Predictions of a model fitted to DFT (not simulated directly)

Formula & Symmetry & Theory & Frequency of the highest polar LO mode [cm-1] \\
\hline
Mg₂Nb₂O₇ & C2/m, #12 & ML-DFT-r2SCAN & 979 \\
Zn₂OSe & I-42d, #122 & ML-DFT-r2SCAN & 507 \\